Estimates, from a fitted model

# ML-estimated total thermal conductivity [W m⁻¹ K⁻¹]; ML-estimated θ_D [K]; ML-estimated volume modulus [GPa]; ML-estimated CTE [10⁻⁶ K⁻¹]; ML-estimated formation enthalpy [eV atom⁻¹]
Zr2In0.85N0.15C: 25.7, 436, 140, 8.2, -0.92
Pb2GeSe4: 0.475, 155, 28.6, 15.3, -0.43
LaNi3AsS7: 1.48, 318, 62, 12.6, -0.82
Ag3BiSe4: 0.70, 146, 50.1, 19.4, -0.18
FeCu0.99Pb0.01O2: 6.6, 420, 151, 7.0, -1.33
KMgGe0.4Bi0.6: 2.03, 228, 25.5, 24.8, -0.47
Hf0.3Zr0.7B2: 105, 826, 240, 6.0, -1.08
NaMgBiP2: 1.41, 228, 38.1, 17.1, -0.42
GeC: 536, 741, 198, 3.4, 0.12
Si0.6Ge0.4C: 139, 909, 215, 2.8, -0.17
RbAg2BiS3 (P2_1/c, #14): 0.288, 163, 27.0, 20.8, -0.52
Eu2GeTe4: 0.86, 160, 28.7, 15.8, -1.15
CrFeAu2: 15.5, 218, 131, 14.1, 0.01
P4Sn3Ni: 15.4, 312, 79, 11.4, -0.20
Cd0.63Hg0.37Te: 1.05, 148, 40.2, 4.6, -0.37
NaCl0.08I0.92: 1.21, 170, 17.0, 45.6, -1.53
Ca2.88Fe0.09Zn0.03Al2Si3O11.98S0.02: 6.5, 812, 168, 6.7, -3.40
SbMgSe3: 1.07, 203, 33.5, 13.7, -0.67
La0.6Ce0.4Ni5: 24.9, 344, 136, 11.8, -0.28
HoAl3Ni2: 30.2, 445, 117, 11.6, -0.65
Cs2Y2Ta3O7F9: 1.26, 284, 54, 12.1, -3.52
NbCu3Se0.13S3.87: 3.67, 289, 43.3, 11.5, -0.71
CsC2Se2BO4F6: 0.91, 182, 12.1, 31.5, -1.73
Ho1.9Ni0.1O3: 5.4, 406, 157, 8.6, -3.81
RbPd2F5: 2.21, 240, 45.0, 17.4, -1.93
HClO3 (P6_3, #173): 1.59, 239, 13.3, 46.2, -0.29
Tl2SF6: 0.66, 131, 16.9, 36.0, -1.77
NaH5SeO4: 1.08, 312, 22.2, 30.3, -1.05
LiMg2SiSbP2: 3.51, 339, 52, 9.2, -0.55
V2GeO6 (C2/m, #12): 4.52, 597, 183, 8.8, -2.32
Ba5Ti5Te9S6: 0.443, 199, 39.1, 20.4, -1.53
TlSeF5 (Pnma, #62): 0.53, 155, 15.8, 34.9, -1.76